Values estimated by a neural network for possibly hypothetical materials (not simulated directly).

RaPd$_3$P$_2$ (C2/m)
functional: ML-DFT-r2SCAN
plasma frequency: 2.97 eV

BaCu6Sb4 (P-6m2)
functional: ML-DFT-r2SCAN
plasma frequency: 4.01 eV

LiPd$_3$Si$_2$ (P4/m)
functional: ML-DFT-r2SCAN
plasma frequency: 4.08 eV

LaTlAl$_5$ (P4/mmm)
functional: ML-DFT-r2SCAN
plasma frequency: 5.42 eV

Sn (I4/mmm)
functional: ML-DFT-r2SCAN
plasma frequency: 9.91 eV

Ge$_5$Te$_2$As (I4/mcm)
functional: ML-DFT-r2SCAN
plasma frequency: 3.94 eV

Th$_7$ScGe$_4$N$_2$ (P2$_1$/m)
functional: ML-DFT-r2SCAN
plasma frequency: 2.15 eV

Sr3LaAl8Th4O24 (R32)
functional: ML-r2SCAN+U
plasma frequency: 1.46 eV